Estimates, from a fitted model

Each compound, then its ML-estimated optical dielectric constant
AlRb3Sb2 = 6.0
Ga2Tl2Ta2O9 = 4.16
KBr0.9Cl0.1 = 2.34
MnNb2O5 = 5.8
NdBaGe7P11 = 11.9
Nb2S0.25O4.75 = 5.2
Cd3MgSe4 = 5.5
FeSi4As4 = 16.3
Ag3ReK2Br9 = 3.79
CGe2N3 = 4.80
Ba0.67Sr0.33MoO4 = 3.52
Li0.95Ag0.05Cl = 2.70
Ce2Mn3Te12Bi4 = 20.8
CdMgTe2 (F-43m) = 5.9
PtGa2Se4 = 8.4
Na10AlP3S14 = 3.86